Q: What does ML-r²SCAN on a learned potential's paths give for zirconium vacancy hopping in ordered Hf0.75Zr0.25 (space group Pmm2) (path: the easiest)?
A: The migration energy is 1.16 eV.

Q: What does ML-r²SCAN on a learned potential's paths give for O migration by the vacancy mechanism in Ca6Rh2O (space group Fm-3m) (path: the easiest)?
A: The migration energy is 2.74 eV.